ML estimates for real and hypothetical materials (not simulated directly):

Calculations on monolayer PbI2 on HfSiS with ML-r2SCAN+rVV10 with HSE06 band edges (remark: this method failed a lab check) yield a Φ$_{Bn}$ of 0.48 eV.

Calculations on the 1L GeSe/TiTe$_{2}$ interface with ML-r2SCAN+rVV10 with HSE06 band edges (remark: this method failed a lab check) yield a Φ$_{Bn}$ of 1.62 eV.

Calculations on the 1L antimonene/Cu(111) interface with ML-r2SCAN+rVV10 with HSE06 band edges (remark: this method failed a lab check) yield a Φ$_{Bn}$ of 0.69 eV.

With ML-r2SCAN+rVV10 with HSE06 band edges, we obtain for the 1L PbI$_{2}$/Ir(111) interface (remark: this method failed a lab check) a Φ$_{Bn}$ of 0.38 eV.

Calculations on monolayer HfS2 on Cu(100) with ML-r2SCAN+rVV10 with HSE06 band edges (remark: this method failed a lab check) yield a Φ$_{Bn}$ of 0.29 eV.

Calculations on the 1L Bi$_{2}$Se$_{3}$/Zn(10$\bar{1}$0) interface with ML-r2SCAN+rVV10 with HSE06 band edges (remark: this method failed a lab check) yield a Φ$_{Bn}$ of -0.78 eV.

Calculations on the 1L MoSe$_{2}$/NbC(100) interface with ML-r2SCAN+rVV10 with HSE06 band edges (remark: this method failed a lab check) yield a Φ$_{Bn}$ of 0.30 eV.

With ML-r2SCAN+rVV10 with HSE06 band edges, we obtain for the 1L WSi$_{2}$N$_{4}$/Os(10$\bar{1}$0) interface (remark: this method failed a lab check) a Φ$_{Bn}$ of 1.12 eV.

Calculations on the 1L WS$_{2}$/IrO$_{2}$(110) interface with ML-r2SCAN+rVV10 with HSE06 band edges (remark: this method failed a lab check) yield a Φ$_{Bn}$ of 1.56 eV.

With ML-r2SCAN+rVV10 with HSE06 band edges, we obtain for monolayer GeS on Al(110) (remark: this method failed a lab check) a Φ$_{Bn}$ of 0.88 eV.

Calculations on the 1L WSe$_{2}$/TiC(100) interface with ML-r2SCAN+rVV10 with HSE06 band edges (remark: this method failed a lab check) yield a Φ$_{Bn}$ of 0.99 eV.

With ML-r2SCAN+rVV10 with HSE06 band edges, we obtain for monolayer PdSe2 on IrO2(110) (remark: this method failed a lab check) a Φ$_{Bn}$ of 1.27 eV.

Calculations on the 1L SnSe/Al(110) interface with ML-r2SCAN+rVV10 with HSE06 band edges (remark: this method failed a lab check) yield a Φ$_{Bn}$ of 0.58 eV.

With ML-r2SCAN+rVV10 with HSE06 band edges, we obtain for the 1L SnS$_{2}$/Au(100) interface (remark: this method failed a lab check) a Φ$_{Bn}$ of 0.18 eV.

With ML-r2SCAN+rVV10 with HSE06 band edges, we obtain for the 1L HfSe$_{2}$/Ca$_{2}$N interface (remark: this method failed a lab check) a Φ$_{Bn}$ of 0.07 eV.

With ML-r2SCAN+rVV10 with HSE06 band edges, we obtain for the 1L BiOI/ZrSiTe interface (remark: this method failed a lab check) a Φ$_{Bn}$ of 0.10 eV.